| Crystal | Symmetry | System | Method | Remark | Result |
|---|---|---|---|---|---|
| K6Sr4Cu3NOF14 | Pmmm | - | ML-DFT-r2SCAN | - | absorption cross section per unit volume of a small sphere in water from 400 to 700 nm 4.30 μm²/μm³ |
| orthorhombic SrCa14Y | Amm2 | - | ML-DFT-r2SCAN | - | density 1.77 g/cm^3 |
| triclinic Mg2SiSO7 | P-1 | - | ML-DFT-r2SCAN | - | highest infrared intensity among the vibrational modes 1031 km/mol |
| monoclinic Ga2O3 | C2/m | C(Ga) center, in the growth that favours it most | ML-r²SCAN with HSE06 band edges | further charges may be stable | formation energy at the VBM for charge state -1 7.66 eV |
| monoclinic Nb6V8NiPt | Pm | - | ML-DFT-r2SCAN | - | θCW 49 K |
| BaCaAgPt | F-43m | - | ML-DFT-r2SCAN | - | interband ε2 at 1.25 eV 6.8 |
| trigonal BTe3MoSF9 | P3m1 | - | ML-r²SCAN+rVV10 | - | relative change in magnetic moment per unit volumetric strain, (dM/M)/(dV/V) 0.01 |
| monoclinic MnPTe3 | C2/m | V(P)^{×} center, P-rich | ML-r²SCAN+rVV10 | - | defect formation energy without geometry optimisation 2.72 eV |
| tetragonal ordered BaYMg0.8Zn1.2 | P4/mmm | - | ML-DFT-r2SCAN | - | ρλ figure of merit along the worst transport axis 62 ×10⁻¹⁶ Ω m² |
| triclinic K2Na4Y3Er2SbO12 | P1 | - | ML-DFT-r2SCAN | - | zero-point energy (ZPE) 50.6 meV atom⁻¹ |
| trigonal LaYIr2Ge2 | P-3m1 | - | ML-DFT-r2SCAN | - | unscreened intraband plasma energy 4.57 eV |
| Mg2ZrO4 | P21/c | - | ML-DFT-HSE06 | - | estimated lowest direct bandgap 5.70 eV |
| tetragonal MnRuPt6 | P4/mmm | - | ML-DFT-r2SCAN | - | average volume per atom 14.9 Å^3/atom |
| Li(H2SeO3)(HSeO3) | Pc | - | ML-DFT-r2SCAN | - | r2SCAN gap without SOC 4.79 eV |
| tetragonal Sc2TiP3 | I4/mmm | - | ML-DFT-r2SCAN | - | localized surface plasmon resonance quality factor −ε1/ε2 at 633 nm 0.02 |
| hexagonal ZrPt3P4 | P6_3/m | - | ML-DFT-r2SCAN | - | interband ε2 at 1.5 eV 17.2 |
| monoclinic Y2CoOF6 | Cc | - | ML-r²SCAN+U | - | 12 component of the elastic stiffness tensor in Voigt notation 70 GPa |
| P6H2Ag2N2O4 | P43 | - | ML-r²SCAN+rVV10 | - | Ranganathan–Ostoja-Starzewski anisotropy index 1.45 |
| YPtGa4 | Cmcm | - | ML-r²SCAN+rVV10 | - | average volume per atom 18.0 Å^3/atom |
| triclinic MnAl2Te3O | P1 | - | ML-r²SCAN+rVV10 and PBEsol+U | - | max. e31,f (clamped film) 0.228 C m⁻² |
| Na(110) on NiSi2(111) (fluorite structure) | - | - | ML-r²SCAN+rVV10 | - | metal–substrate distance 2.10 Å |
| orthorhombic Ni4Mg2Zr | Cmmm | - | ML-DFT-r2SCAN | - | ρ0λ product 13.1 ×10⁻¹⁶ Ω m² |
| tetragonal ScYPd2 | P4/mmm | - | ML-DFT-r2SCAN | - | 66 component of the elastic stiffness tensor in Voigt notation 36.8 GPa |
| BaPdGa4 | Pmma | (011) surface | ML-DFT-r2SCAN | - | azimuthally averaged tensile surface stress 0.53 N/m |
| orthorhombic Mn3Ga | Imm2 | - | ML-DFT-r2SCAN | - | mean acoustic wave velocity 3.09 km s⁻¹ |
| trigonal K2B4O7 | P-31m | - | ML-r²SCAN shifted to the HSE06 gap | - | n∞ 1.544 |
| orthorhombic V5CP2 | Pbam | - | ML-r²SCAN+rVV10 | - | energy advantage of parallel spin alignment over the best alternative arrangement -1 meV per magnetic atom |
| rhombohedral CoGeTe3 | R-3 | - | ML-r²SCAN+rVV10 | - | m* of holes parallel to the (001) plane 0.90 m_0 |
| tetragonal Sc2TiPt3Si4 | P-4m2 | - | ML-DFT-r2SCAN | - | interband ε2 at 2 eV 21.6 |
| monoclinic AgBi2Te3Cl | P2_1/m | V(Cl) center | ML-DD-RSH-CAM | further charges may be stable | E_CBM - E(+/0) 0.00 eV |
| monoclinic Mg2ZnBe | Cm | - | ML-DFT-r2SCAN | - | interband ε2 at 1.5 eV 46.8 |
| tetragonal Mg2Al4B22Mo8Rh3 | P4/mmm | - | ML-DFT-r2SCAN | - | color coordinate L* 76.4 |